Surrogate-model predictions

{"formula": "monoclinic HfO2", "sg": "P21/c", "case": "Lu on Hf's site next to interstitial Be", "xc": "estimated HSE06", "remark": "shallow levels aren't counted", "transition level above valence band (+1/-1) [eV]": 4.59}